Approximate values from a learned model for known or invented materials:

When Mo₂Si₂Zn (P4/mbm, no. 127) is calculated with ML-r2SCAN, the formation energy from the elements is -0.21 eV per atom.
When selenium substituting for oxygen (Se_O) in h-InO₃Y is calculated with ML-r2SCAN with HSE06 band edges (remark: further charges may be stable), the (+/0) CTL above the VBM is 1.29 eV.
When a neutral vacant tin site (Va_Sn) in Ca₃Rh₄Sn₄ (Cm, no. 8) (Sn-rich) is calculated with ML-r2SCAN, the formation energy E_f is 2.57 eV.
We ran ML-r2SCAN with HSE06 band edges on nitrogen substituting for oxygen (N_O) in GeO₂₄P₆Ti₄ (R3, no. 146) (remark: further charges may be stable) and found that its (0/-) CTL above the VBM is 1.82 eV.